Rough figures, taken from calculations and perturbed at random

Calculations on Lu on the Hf site next to Si on the Hf site in monoclinic HfO2 with approximate HSE (remark: some electrons of Lu_Hf–Si_Hf(-2) may be the host's own) yield a pairing energy for Lu_Hf^-1 + Si_Hf^-1 → (Lu_Hf–Si_Hf)^-2 (positive if bound) of 0.11 eV.

Calculations on a Sn substitutional next to H in an interstitial position in diamond cubic Si in Fd-3m with approximate HSE yield a pairing energy for neutral pair from neutral constituents (positive if bound) of 0.25 eV.

Calculations on Zr on the In site next to the O self-interstitial in bixbyite In2O3 with approximate HSE yield a pairing energy for Zr_In^+1 + O_i^+1 → (Zr_In–O_i)^+2 (positive if bound) of 0.03 eV.

Calculations on Ga on the Al site next to H in an interstitial position in theta-Al2O3 with approximate HSE yield a pairing energy for Fermi level at the conduction band minimum (positive if bound) of 0.48 eV.

Calculations on Ga on Si's site next to P on Ge's site in zinc-blende SiGe in F-43m (an ordered alloy) with approximate HSE yield a pairing energy for neutral pair from neutral constituents (positive if bound) of 1.33 eV.

Calculations on the Ga vacancy next to the P vacancy in zinc-blende GaP with approximate HSE (remark: v_Ga can rearrange into a lower defect; v_P can rearrange into a lower defect) yield a pairing energy for V_Ga^-3 + V_P^+1 → (V_Ga–V_P)^-2 (positive if bound) of 2.79 eV.